Machine-learning estimates, not calculations

When the Lu-P pair (LuHf–PO) in baddeleyite-type hafnium oxide is calculated with ML-DFT-HSE06, the binding energy (energy released on pairing) for Fermi level at the host's own trapped hole's level is 1.33 eV.